Machine-learning estimates:

Calculations on amorphous NiHfLa (atomic ratio Ni:Hf:La = 65:21:14) with ML-r²SCAN (remark: a learned potential made the glass) yield a formation energy of -0.31 eV/atom.

Calculations on amorphous SiSbTeS (atomic ratio Si:Sb:Te:S = 5:10:77:8) with ML-r2SCAN+rVV10 (remark: a learned potential made the glass) yield a formation energy of 0.04 eV/atom.

With ML-r2SCAN+rVV10, we obtain for amorphous Si–Al–O–N (34.7 at.% Si, 1.4 at.% Al, 48.5 at.% O and 15.3 at.% N) (remark: a learned potential made the glass) a formation energy of -2.42 eV/atom.

With ML-r2SCAN+rVV10, we obtain for amorphous Zn15.5In14.1Mg12.3Ga3.6O54.4 (remark: a learned potential made the glass) a formation energy of -1.97 eV/atom.

Calculations on amorphous Hf44Si26La21B9 oxynitride with 6% N with ML-r2SCAN+rVV10 (remark: a learned potential made the glass) yield a formation energy of -3.33 eV/atom.

With ML-r2SCAN+rVV10, we obtain for amorphous Zr24.1Al4.8Hf4.1Nb1O66 (remark: a learned potential made the glass) a formation energy of -3.59 eV/atom.

With ML-r2SCAN+rVV10, we obtain for amorphous GeAsSbSe (atomic ratio Ge:As:Sb:Se = 24:27:24:25) (remark: a learned potential made the glass) a formation energy of 0.01 eV/atom.

Calculations on amorphous Si18Ge10Te72 with ML-r2SCAN+rVV10 (remark: a learned potential made the glass) yield a formation energy of 0.05 eV/atom.

With ML-r2SCAN+rVV10, we obtain for amorphous Si38P29H27Zr6 at 1.902 g/cm³ (remark: a learned potential made the glass) a formation energy of -0.05 eV/atom.

Calculations on amorphous TiPdN (atomic ratio Ti:Pd:N = 52:8:40) with ML-r²SCAN (remark: a learned potential made the glass) yield a formation energy of -1.32 eV/atom.

Calculations on amorphous Si78Y22 oxynitride with 63% N with ML-r2SCAN+rVV10 (remark: a learned potential made the glass) yield a formation energy of -1.93 eV/atom.

Calculations on amorphous WTe (atomic ratio W:Te = 24:76) with ML-r2SCAN+rVV10 (remark: a learned potential made the glass) yield a formation energy of -0.03 eV/atom.

Calculations on amorphous Si49Na26Ba25 oxide with ML-r2SCAN+rVV10 (remark: a learned potential made the glass) yield a formation energy of -2.96 eV/atom.

Calculations on amorphous Ga36.7Mg4.1O59.2 with ML-r2SCAN+rVV10 (remark: a learned potential made the glass) yield a formation energy of -2.09 eV/atom.

With ML-r2SCAN+rVV10, we obtain for amorphous Te70Nb23Ta7 oxide (remark: a learned potential made the glass) a formation energy of -1.68 eV/atom.

Calculations on amorphous Si24.7Sr5.4W3.7O66.1 with ML-r2SCAN+rVV10 (remark: a learned potential made the glass) yield a formation energy of -2.93 eV/atom.